Machine-learning estimates, not calculations

At the surrogate r2SCAN+rVV10 level, orthorhombic barium metasilicate (001)/trigonal MgO2H2 (0001) shows a W_sep of 0.7 J/m².
According to surrogate r2SCAN+rVV10, hexagonal tantalum diboride (10-12)/cubic TiW (100) [bcc (100)] has a W_sep of 5.2 J/m².
According to surrogate r2SCAN+rVV10, a tungsten (110) coating on barium sulfate (100) (remark: this method failed a lab check: a work of adhesion's change between two substrates) has a W_sep of 0.7 J/m².
According to surrogate r2SCAN+rVV10, cubic zinc sulfide (110)/orthorhombic TcP3 (100) has a W_sep of 1.2 J/m².
At the surrogate r2SCAN+rVV10 level, P63/mmc YSF(10-10) on P21/c NdS2(100) shows a W_sep of 0.8 J/m².
According to surrogate r2SCAN+rVV10, orthorhombic scandium monogermanide (010)/cubic TiIr3 (110) has a W_sep of 4.6 J/m².
According to surrogate r2SCAN+rVV10, tetragonal cadmium tin arsenide (100)/cubic titanium cobalt antimonide (110) has a W_sep of 1.7 J/m².
At the surrogate r2SCAN+rVV10 level, a Cu3Au (111) coating on rhodium silicide (110) (remark: this method has passed no lab check, and failed one on pairs that react) shows a W_sep of 2.8 J/m².